Machine-learning estimates, not calculations

According to estimated r2SCAN+rVV10, a cubic LuRh2(111)/cubic HfN(100) junction has a work of separation of 3.52 J/m².
At the estimated r2SCAN+rVV10 level, a hexagonal TiB2(10-11)/cubic SnF3(100) junction (remark: this method failed a lab check: work of separation) shows a work of separation of 1.1 J/m².
At the estimated r2SCAN+rVV10 level, a cubic BaF2(111)/cubic AlP(110) junction shows a work of separation of 1.09 J/m².
According to estimated r2SCAN+rVV10, a hexagonal TaB2(10-11)/hexagonal ZrNi3(0001) junction has a work of separation of 3.82 J/m².
At the estimated r2SCAN+rVV10 level, I41md TaAs(101) on P63mc CdS(10-10) (remark: this method failed a lab check: work of separation) shows a work of separation of 1.16 J/m².
At the estimated r2SCAN+rVV10 level, P63/mmc WB2(0001) on Fd-3m LuIr2(110) shows a work of separation of 5.41 J/m².
According to estimated r2SCAN+rVV10, a cubic Rh2P(100)/tetragonal Ba2CaWO6(110) junction (remark: this method failed a lab check: work of separation) has a work of separation of 1.74 J/m².
According to estimated r2SCAN+rVV10, the tungsten carbide-type MoC(10−10)–Rh(001) interface (remark: this method has passed no lab check, and failed one on pairs that react) has a work of separation of 5.35 J/m².
According to estimated r2SCAN+rVV10, the wolframite-type InTaO4(−111)–La(001) interface (remark: this method failed a lab check: a work of adhesion's change between two substrates) has a work of separation of 2.88 J/m².
According to estimated r2SCAN+rVV10, the Zr-ended orthorhombic perovskite-type SrZrO3(101)–Os(0001) interface (remark: this method failed a lab check: a work of adhesion's change between two substrates) has a work of separation of 1.57 J/m².
According to estimated r2SCAN+rVV10, a monoclinic TaSb2(20-1)/rhombohedral ZnPtF6(01-12) junction (remark: this method failed a lab check: work of separation) has a work of separation of 0.69 J/m².
At the estimated r2SCAN+rVV10 level, a tetragonal InBi(001)/cubic GaAs(100) junction (remark: this method failed a lab check: work of separation) shows a work of separation of 0.51 J/m².
According to estimated r2SCAN+rVV10, the rock salt-type VN(110)–Y(0001) interface (remark: this method has passed no lab check, and failed one on pairs that react) has a work of separation of 3.84 J/m².
At the estimated r2SCAN+rVV10 level, a cubic Au(111)/orthorhombic Mo2C(111) junction shows a work of separation of 3.15 J/m².
According to estimated r2SCAN+rVV10, the FeB-type TiSi(210)–Ba(110) interface (remark: this method has passed no lab check, and failed one on pairs that react) has a work of separation of 1.6 J/m².
At the estimated r2SCAN+rVV10 level, a hexagonal Ru7B3(0001)/hexagonal Si3N4(0001) junction (remark: this method failed a lab check: work of separation) shows a work of separation of 3.91 J/m².